## amorphous (SiO2)0.913(Al2O3)0.087
an ML model of a learned potential results
dens.: 2.24 g/cm3

## Ti5SiB2 in I4/mcm, #140, (211) surface plane
ML-r2SCAN results
surface energy σ: 2.44 J m-2

## gold, isolated Ag solute atom
ML-r2SCAN results
dissolution energy from the elemental solute: -0.20 eV

## In2Ge3O9 in P63/m, #176
ML-r2SCAN results
static dielectric constant ε0: 7.6

## Hf2PtAs in P21/m, #11, (30-1) surface plane
ML-r2SCAN results
electron work function: 4.10 eV

## 6H-SiC(000-1) contacted by TiPt8
ML-r2SCAN results
γ_int: 0.10 J m-2

## Bi6SeO12 in R-3
ML-HSE06 results
optical dielectric constant: 5.40

## Sr3Cd2Ag5Po5F5 in P-1, #2, neutral missing Ag atom, Ag-rich conditions
ML-r2SCAN results
energy of formation: 0.29 eV

## a-ZrO2–TiLa interface
ML-r2SCAN results
remark: a learned potential made the glass; this method failed a lab check
effective work function of the metal on the dielectric: 3.58 eV

## amorphous C75H25 (ρ = 2.656 g/cm³)
ML-r²SCAN+rVV10 results
remark: a learned potential made the glass
Young's modulus E: 484 GPa

## Rb2WO2F4 in P21/m, #11
ML-r2SCAN results
conduction-band effective mass: 14.3 m_e

## Ag3Mg2AsO6 in P3112
ML-r2SCAN results
conduction-band effective mass: 0.47 m_e

## Ba3Ti2O7 in I4/mmm, #139
ML-r2SCAN results
ε∞ (r2SCAN): 5.17

## W3V on amorphous ZrO2
ML-r2SCAN results
remark: a learned potential made the glass; this method failed a lab check
effective work function of the metal on the dielectric: 4.01 eV

## monolayer arsenene on TaSe2
ML-r²SCAN+rVV10 with HSE06 band edges results
remark: this method failed a lab check
n-SBH: 1.68 eV

## Sc3SnN2 in P63/mmc, #194, neutral missing N atom, N-rich conditions
ML-r2SCAN results
energy of formation: 4.93 eV

## ruthenium in palladium at 400 K
ML-r2SCAN results
GB segregation free energy: -0.17 eV

## amorphous Si0.58Al0.29Sr0.13O0.47N0.84
ML-r²SCAN with HSE06's shift results
remark: a learned potential made the glass; this method failed a lab check
predicted Eg (Tauc): 4.68 eV

## olivine-type CaMnGeO4, neutral missing O atom, O-rich conditions
ML-r²SCAN+U results
energy of formation: 4.06 eV

## LaAu2Ge2 in P-3m1
ML-r2SCAN results
bulk modulus: 93 GPa

## Sr2CaAg12P6 in Cmmm
ML-r2SCAN results
shear modulus G: 27.8 GPa

## ordered PtGe0.5Si0.5 in Pmn21, #31
ML-r2SCAN results
unscreened plasma frequency: 4.63 eV

## In4C in I4/mmm, #139
ML-r2SCAN results
shear modulus G: 19.5 GPa

## Al0.375Ga0.625As/Al0.4375Ga0.5625As on InP(001)
ML-HSE06 + SOC results
remark: this method failed a lab check
CBM of Al0.4375Ga0.5625As relative to Al0.375Ga0.625As: 0.08 eV

## B3ScN4 in I-42m, (102) surface
ML-r2SCAN results
VBM depth below vacuum: 5.17 eV

## ordered Cd0.5Zn0.5Se in I-42d, #122, Zn-site Rh
ML-r²SCAN+rVV10 with HSE06 band edges results
remark: further charges may be stable
trap level Et − Ev (0/−1): 1.72 eV

## KPrCr2O8 in C2/c
ML-r2SCAN results
direction-averaged phonon thermal conductivity of the isotopically pure crystal at 300 K from the Boltzmann transport equation with r2SCAN: 1.19 W/(m K)

## Ti50Sn38As12 glass (at.%)
ML-r²SCAN+rVV10 results
remark: a learned potential made the glass
energy of formation from the elements: -0.22 eV/atom

## Hf3Ti7HgC9Sb in P3m1, #156
ML-PBEsol results
predicted energy gap: 0.00 eV

## Fe47Co28P25 glass (at.%)
ML-r2SCAN results
remark: a learned potential made the glass
dens.: 7.34 g/cm3

## CaYAl3O7 in Cc, #9
ML-HSE06 results
predicted energy gap: 5.93 eV